| crystal | symmetry | method | Debye characteristic temperature from the first moment of the phonon spectrum [K] |
|---|---|---|---|
| NiFe8TiTe4S4 | Pm | ML-r²SCAN+rVV10 | 359 |
| CuLiK2F6 | Fm-3m | ML-DFT (r2SCAN) | 483 |
| Sn2Rh | Fm-3m | ML-DFT (r2SCAN) | 239 |
| ScSb2Te4 | R3m | ML-r²SCAN+rVV10 | 199 |
| ZrFeF6 | P-1 | ML-r²SCAN+U | 495 |
| Mn7As2Se3O14 | P-1 | ML-r²SCAN+rVV10 | 630 |
| MnO2 | C2/m | ML-r²SCAN+U | 854 |
| Al8Sc3GdLi4Te16 | P-1 | ML-r²SCAN+rVV10 | 305 |